Ga₆Ru₂Zn (C2/m, no. 12) | ML-r2SCAN meta-GGA | reflectance at 550 nm: 49.6 %
Er2In2CuNi2Au7 (Pmc21) | ML-r2SCAN meta-GGA | reflectance at 550 nm: 58.7 %
Rh₃IrNi₅ (P6̄2m, no. 189) | ML-r2SCAN meta-GGA | reflectance at 550 nm: 70.7 %
La2ZnGe7 (P-4m2) | ML-r2SCAN meta-GGA | reflectance at 550 nm: 62.3 %
Ti₂Mo₂N₃ (I4/mmm, no. 139) | ML-r2SCAN meta-GGA | reflectance at 550 nm: 56.6 %
Sc6Be12Ga2SiW (P-62m) | ML-r2SCAN meta-GGA | reflectance at 550 nm: 51.1 %
Y₅RuZn₄ (P4/mmm, no. 123) | ML-r2SCAN meta-GGA | reflectance at 550 nm: 47.7 %
PtAu2Sn3 (P4/mmm) | ML-r2SCAN meta-GGA | reflectance at 550 nm: 73.3 %
AlZnSb3As3 (I-42d) | ML-r²SCAN+rVV10 | reflectance at 550 nm: 32.5 %
Ca₂F₂As₃ (C2/m, no. 12) | ML-r2SCAN meta-GGA | reflectance at 550 nm: 35.7 %
RhAgZn2 (P4/mmm) | ML-r2SCAN meta-GGA | reflectance at 550 nm: 51.9 %
La₂₄Mn₂Si₂Ru₃Rh₁₇ (I4̄, no. 82) | ML-r2SCAN meta-GGA | reflectance at 550 nm: 52.6 %
Cu₂InSn (P6₃/m, no. 176) | ML-r2SCAN meta-GGA | reflectance at 550 nm: 77.2 %
ZrMg₈ (I4/mmm, no. 139) | ML-r2SCAN meta-GGA | reflectance at 550 nm: 71.1 %
La₅Mg₁₃Zn₁₆Pd₆ (P2/c, no. 13) | ML-r2SCAN meta-GGA | reflectance at 550 nm: 64.4 %
NdSc₆InGa₅Hg (Cmcm, no. 63) | ML-r2SCAN meta-GGA | reflectance at 550 nm: 53.7 %
Zn₂V₂Fe (I4/mmm, no. 139) | ML-r2SCAN meta-GGA | reflectance at 550 nm: 58.1 %
Y₂Pt₄Ni₃Ge (P4̄m2, no. 115) | ML-r2SCAN meta-GGA | reflectance at 550 nm: 56.9 %
V₄SnGeC₂ (P6̄m2, no. 187) | ML-r2SCAN meta-GGA | reflectance at 550 nm: 48.8 %
La4CoCu (I4/mcm) | ML-r2SCAN meta-GGA | reflectance at 550 nm: 63.8 %
HfScNi₂IrAu₆ (Pmmm, no. 47) | ML-r2SCAN meta-GGA | reflectance at 550 nm: 55.8 %
YScS₂ (R3̄m, no. 166) | ML-r²SCAN+rVV10 | reflectance at 550 nm: 69.6 %
ScHfNiCu (F4̄3m, no. 216) | ML-r2SCAN meta-GGA | reflectance at 550 nm: 36.9 %
TiIr₂Al₈ (Immm, no. 71) | ML-r2SCAN meta-GGA | reflectance at 550 nm: 48.7 %